NaY3Si2PbAu4 (C2/m) by ML-DFT-r2SCAN → longitudinal wave speed c_L 3.8 km/s
CaTiO3 (calcium titanate) (#62), As atom occupying an O lattice site by ML-r2SCAN, against HSE06's band edges → deepest defect transition level, from the nearer of the VBM and CBM 1.2 eV
NaAlP2O6F2 (P21/c) by ML-r2SCAN+U shifted to the HSE06 gap → optical birefringence (λ → ∞) 0.027
BeZr2GeTe (#187) by ML-r2SCAN+rVV10 → energy of cohesion 5.3 eV per atom
AgNi6Fe (#123) by ML-DFT-r2SCAN → ρλ along the worst axis 10 ×10⁻¹⁶ Ω m²
amorphous Bi-doped Ta2O5 (6 cation % Bi) by ML-r2SCAN+rVV10 (remark: a learned potential made the glass) → average number of nearest neighbors per cation 5.7
SrCo2As2 (I4/mmm) by ML-DFT-r2SCAN → F_vib(50 K) 31 meV/atom
LuY3K4S8 (#166) by ML-r2SCAN+rVV10 shifted to the HSE06 gap → estimated absorption onset relative to the band gap 0.64 eV